ML estimates for materials that may not exist (not first-principles results):

Calculations on TaRe2Ag2AuO12 (R-3m) with ML-r2SCAN (remark: without LO-TO splitting) yield a maximum zone-center phonon frequency (no LO-TO splitting) of 1011 cm⁻¹. With ML-r2SCAN with HSE06 band edges, we obtain for a lithium antisite on the bismuth site in rhombohedral BiLiS₂ (R3̄m, no. 166) (defect formation energy minimized over growth conditions) (remark: further charges may be stable) a ΔH_f (E_F = E_VBM + E_g/2) of 0.01 eV. Calculations on TaAl₃/AlSb(001) with ML-r2SCAN with HSE06 band edges (remark: this method failed a lab check) yield an n-type Schottky barrier height of 0.86 eV. With ML-r2SCAN+U, we obtain for monoclinic Sn₂Ni₁₀Hf₃O₂₀ (P2₁/c, no. 14) a hole effective mass of 4.2 mₑ. With ML-r2SCAN+rVV10, we obtain for non-crystalline SiCaON (38.1 at.% Si, 4.2 at.% Ca, 12.1 at.% O and 45.6 at.% N) (remark: a learned potential made the glass) a ΔE_form of -1.48 eV/atom. With ML-r2SCAN, we obtain for tetragonal SnYBa (P4/nmm, no. 129) a formation energy of -0.71 eV/atom. Calculations on the (213) tetragonal Ga₂FeMn surface (I4/mmm, no. 139) with ML-r2SCAN+rVV10 yield an electron work function of 4.41 eV. Calculations on TiSnMoO7 (P21/c) with ML-r2SCAN yield a static dielectric constant of 43.6. With ML-r2SCAN with HSE06 band edges, we obtain for H on Ba's site in Ba(OH)Br·2H2O (P4/nmm) (in the growth that favours it most) (remark: further charges may be stable) a ΔH_f (E_F = E_VBM + E_g/2) of 1.52 eV. With ML-r2SCAN+U, we obtain for rhombohedral SrGa₂O₇B₂ (R32, no. 155) a shear modulus of 24.5 GPa. With ML-r2SCAN with hybrid band edges, we obtain for a Si channel with an a-Sr₀.₈B₀.₂O₁.₁ dielectric (remark: a learned potential made the glass; this method failed a lab check) an electron tunneling barrier of 1.16 eV. Calculations on the hexagonal Mg(101̄0)/orthorhombic YCuS₂(001) interface with ML-r2SCAN+rVV10 with HSE06 band edges (remark: this method failed a lab check) yield an n-type Schottky barrier height of 0.45 eV. Calculations on orthorhombic SrRb₂Cl₄ (Pnma, no. 62) with ML-r2SCAN yield a formation energy of -2.49 eV/atom. With ML-r2SCAN, we obtain for the (103) surface of TaMn3Pd12 (P4/mmm) an electron work function of 4.65 eV. With ML-r2SCAN, we obtain for the (0001) hexagonal InVTiC surface (P6̄m2, no. 187) an electron work function of 4.40 eV. Calculations on Hg0.4375Mg0.5625Te/Cd0.125Mg0.875Te on CdTe(001) with ML-HSE06 + SOC (remark: this method failed a lab check) yield a ΔE_c (Cd₀.₁₂₅Mg₀.₈₇₅Te relative to Hg₀.₄₃₇₅Mg₀.₅₆₂₅Te) of 0.94 eV. Calculations on amorphous Ge49In21Zn19Hf11 oxide with ML-r2SCAN+rVV10 (remark: a learned potential made the glass) yield a Young's modulus of 90 GPa. Calculations on the In₀.₅Ga₀.₅P/AlSb interface on a (001) GaAs substrate with ML-HSE06 + SOC (remark: this method failed a lab check) yield a ΔE_v (In₀.₅Ga₀.₅P relative to AlSb) of -1.16 eV. Calculations on non-crystalline gallium zirconium zinc tantalum oxide (Zr/(Ga+Zr+Zn+Ta) = 0.24, Zn/(Ga+Zr+Zn+Ta) = 0.21, Ta/(Ga+Zr+Zn+Ta) = 0.15) with ML-r2SCAN+rVV10 (remark: a learned potential made the glass) yield a density of 5.90 g/cm3. Calculations on non-crystalline silicon germanium lutetium oxide (Ge/(Si+Ge+Lu) = 0.36, Lu/(Si+Ge+Lu) = 0.08) with ML-r2SCAN+rVV10 (remark: a learned potential made the glass) yield a ΔE_form of -2.56 eV/atom. Calculations on SiO₂/HfO₂ (amorphous, oxide dipole layer with In/B = 75/25) with ML-r2SCAN (remark: a learned potential made the glass; this method failed a lab check; the HfO2 is largely crystalline) yield a ΔVt of -0.133 V. With ML-r2SCAN+rVV10, we obtain for Fr2CaI2Cl2 (I4/mmm) (remark: without LO-TO splitting) a maximum zone-center phonon frequency (no LO-TO splitting) of 245 cm⁻¹. Calculations on HfSnVO6 (P312) with ML-r2SCAN+U+rVV10 yield a predicted band-gap energy of 1.16 eV. Calculations on non-crystalline Te-Se-Sb-Ge (23 at.% Se, 15 at.% Sb and 13 at.% Ge, balance Te) with ML-r2SCAN+D3 (remark: a learned potential made the glass) yield an energy of formation per atom of -0.02 eV/atom.